Estimated by a model fitted to DFT

Si [Fd-3m], N substituting Si and migrating via a Si vacancy in the -2 charge state, diamond-cubic by ML-estimated r2SCAN => diffusion barrier 2.37 eV
cuprite Cu2O, complex of W on the Cu site and interstitial Mn by ML-estimated HSE06 => binding energy (positive if they attract) (W_Cu(+1) + Mn_i(0) → W_Cu–Mn_i(+1)) 0.88 eV
ZrO2, C_O-V_O pair, q = -2, tetragonal by ML-r2SCAN => migration enthalpy 2.69 eV
SnO2, Cu_Sn + V_Sn complex in charge state -6, rutile by surrogate r2SCAN => long-range migration barrier 1.9 eV
4H-SiC, vanadium-on-silicon substitution adjacent to a vanadium-on-silicon substitution by estimated HSE06 (remark: shallow levels aren't counted) => transition level above valence band (+2/+1) 0.45 eV
polar orthorhombic HfO2, Ag atom occupying a Hf site paired with a Lu_Hf substitution by estimated HSE06 => binding energy (positive if they attract) (Ag_Hf(+1) + Lu_Hf(-1) → Ag_Hf–Lu_Hf(0)) 0.7 eV
alpha-GaN, Cu occupying one Ga site paired with Y substituting for Ga at nearest-neighbour distance by surrogate HSE06 => defect-pair binding energy for Cu_Ga(-2) + Y_Ga(0) → Cu_Ga–Y_Ga(-2) 0.13 eV
orthorhombic Si2N2O, F substituting for O paired with Ni at a Si site by ML-HSE06 => stabilization energy of the pair in F_O(+1) + Ni_Si(-2) → F_O–Ni_Si(-1) 3.23 eV
rhombohedral LaAlO3 [R-3c], Ta on La's site next to Ti on La's site by ML-predicted HSE06 => binding energy (positive if they attract) (between neutral defects) 0.54 eV
Al2O3 [R-3c], Si(i) carrying total charge -2, corundum by ML-predicted HSE06 => migration barrier 2.15 eV
NiSi2, Sn_Ni bound to a nearest-neighbour Ni vacancy, fluorite-type by estimated r2SCAN => hopping barrier for long-range diffusion 3.49 eV
fcc Ni, vacancy-mediated Li_Ni (V_Ni partner) by ML-r2SCAN => energy barrier for diffusion (excluding formation) 1.12 eV